| Crystal | Method | Remark | Interface separation energy [J m⁻²] |
|---|---|---|---|
| film of Ni3Se2(10-11) (R32) on MoS2(0001) (R3m) | ML-r²SCAN+rVV10 | this method failed a lab check | 0.39 |